Estimates, from a fitted model

Columns: ML-estimated formation enthalpy [eV atom⁻¹]; ML-estimated θ_D [K]; ML-estimated maximum zone-centre phonon frequency [cm-1]
Nd3Zn22 is -0.29 360 245
VBi is -0.03 204 215
S0.191Cu0.191Fe2.608O4 is -1.63 508 795
Rb5LiLaCu2Cl13 is -1.94 186 346
Pb2Mn3 is 0.05 208 212
Zn2In4CoSeS8 is -0.79 264 356
cubic Y1.71Bi0.29O3 (Ia-3) is -3.46 432 646
AgAlH2CO5 is -1.67 399 3020
TlAg9O5 is -0.22 156 524
Ba0.05Ca0.95H2 is -0.62 514 1189
CaKF3 is -3.74 419 376
Pr4O3NBr3 is -2.99 239 640
SV2 is -0.76 513 431
Li2.62Mn3Ni0.38O8 is -2.02 576 684
Zr2Zn is -0.22 309 209
YbYBr6 is -2.13 143 225
Cs4Tm2O5 is -2.58 205 541
KLi3 is 0.00 207 287
Mn71Si29 is -0.31 494 405
ZnTe2 is -0.34 210 192
Co3Sb2Cl12 is -0.97 174 342
MgH2Br2Se is -0.95 187 1931
CS is 0.37 137 1486
Ce5Si3 is -0.72 222 279
NdGa3 is -0.60 280 219
platinum tetrabromide is -0.36 126 250
Eu24Y5 is -0.06 126 113
Cu0.2Mn0.8Pt3 is -0.29 272 215
Bi25RhO39 is -1.22 233 636
La4Sc4Nb3Al3O24 is -3.56 493 879
Cu2ZrSe4 is -0.79 209 268
Y7Ta2ClO15 is -3.70 465 836